Estimated by a model fitted to DFT

rhombohedral KTbS2(10-14) deposited on hexagonal Li3As(10-10); ML-predicted r²SCAN+rVV10; work of separation 0.6 J/m²
cubic Fe3O4(110) deposited on fcc Ag(100); ML-predicted r²SCAN+rVV10; work of separation 1 J/m²
hexagonal NbB2(10-11) deposited on rock-salt KH(100); ML-predicted r²SCAN+rVV10 (remark: this method failed a lab check: work of separation); work of separation 0.8 J/m²
Sr-terminated SrVO3(001)/Ag(001) interface; ML-predicted r²SCAN+rVV10 (remark: this method has passed no lab check, and failed one on pairs that react); work of separation 0.9 J/m²
Os(0001) on AlPO4(10−12) (berlinite structure); ML-predicted r²SCAN+rVV10 (remark: this method failed a lab check: a work of adhesion's change between two substrates); work of separation 1 J/m²
tetragonal MgF2(101) deposited on orthorhombic PbBr2(001); ML-predicted r²SCAN+rVV10; work of separation 0.3 J/m²
tetragonal Hf2Si(101) deposited on hexagonal Mg(0001); ML-predicted r²SCAN+rVV10; work of separation 1.9 J/m²
P-3m1 ZrS2(0001) on P21/c Ba2Bi2O5(100); ML-predicted r²SCAN+rVV10; work of separation 0.5 J/m²
Ga-terminated Ti2GaC(0001)/Ni(001) interface; ML-predicted r²SCAN+rVV10 (remark: this method has passed no lab check, and failed one on pairs that react); work of separation 4.4 J/m²
cubic LaH2(111) deposited on pyrochlore Ca2Nb2O7(110); ML-predicted r²SCAN+rVV10 (remark: this method failed a lab check: work of separation); work of separation 1.1 J/m²
hexagonal Ta2AlC(0001) deposited on tetragonal ZrAl3(101); ML-predicted r²SCAN+rVV10; work of separation 4.1 J/m²
orthorhombic BaAg2(011) deposited on orthorhombic TiSi(210); ML-predicted r²SCAN+rVV10; work of separation 1.4 J/m²
Im-3m Nb(110) on Fm-3m Th(110); ML-predicted r²SCAN+rVV10; work of separation 2.9 J/m²
Im-3m W(100) on Fm-3m Ar(111); ML-predicted r²SCAN+rVV10 (remark: this method failed a lab check: work of separation); work of separation 0.3 J/m²
Y(0001) on YSi(111) (CrB structure); ML-predicted r²SCAN+rVV10 (remark: this method has passed no lab check, and failed one on pairs that react); work of separation 2.1 J/m²
monoclinic Pt5Se4(001) deposited on hexagonal Hf5Al3N(10-10); ML-predicted r²SCAN+rVV10; work of separation 2.7 J/m²
tetragonal TiAlN2(001) [rock salt (100)] deposited on α-GaGeTe(0001); ML-predicted r²SCAN+rVV10 (remark: this method failed a lab check: work of separation); work of separation 0.8 J/m²
Pa-3 PdAs2(110) on Pm-3m TiTc(100); ML-predicted r²SCAN+rVV10; work of separation 3.6 J/m²
hexagonal Tb(0001) deposited on orthorhombic IrSi(010); ML-predicted r²SCAN+rVV10; work of separation 4.2 J/m²
SnO2(100)/Os(0001) interface; ML-predicted r²SCAN+rVV10 (remark: this method failed a lab check: a work of adhesion's change between two substrates); work of separation 1.9 J/m²